Predictions of a model fitted to DFT for known or invented materials (not simulated directly).

Formula & Theory & Remark & Electron barrier [eV] \\
\hline
YGa$_2$ on a Si (111) substrate & ML-r2SCAN with HSE06 band edges & this method failed a lab check & 0.29 \\
TiCr$_2$ on a GaP (110) substrate & ML-r2SCAN with HSE06 band edges & this method failed a lab check & 1.07 \\
Ta$_2$AlC on a GaP (001) substrate & ML-r2SCAN with HSE06 band edges & this method failed a lab check & 0.92 \\
Pd3Sn on ZnO(000-1) & ML-r2SCAN with HSE06 band edges & this method failed a lab check & 0.44 \\
Ni4B3 on GaN(000-1) & ML-r2SCAN with HSE06 band edges & this method failed a lab check & 0.44 \\
La$_3$Sn$_7$ on a 3C-SiC (110) substrate & ML-r2SCAN with HSE06 band edges & this method failed a lab check & 0.65 \\
CaAu5 on 4H-SiC(000-1) & ML-r2SCAN with HSE06 band edges & this method failed a lab check & 1.18 \\
VRh3 on AlAs(001) & ML-r2SCAN with HSE06 band edges & this method failed a lab check & 0.95 \\